Learned estimates of DFT results for possibly hypothetical materials (not calculations):

ML-r2SCAN+U, with PBEsol+U's ε∞ predicts that Ca19O20Tl (space group P-4m2, #115) has an ε(0) of 17.2.
ML-r2SCAN with HSE06 band edges gives Gd3Si5 on a ZnO (10-10) substrate (remark: this method failed a lab check; 4f levels left out) an Ec − EF at the interface of -0.33 eV.
ML-r2SCAN+rVV10 gives melt-quenched amorphous 84Ta2O5–16Y2O3 (mol%) (remark: a learned potential made the glass) a Young's modulus of 93 GPa.
ML-r2SCAN+U predicts that the (3-10) B6MnO18Sr6Y surface (space group P-1, #2) (from the bulk band edges) has an IP of 5.01 eV.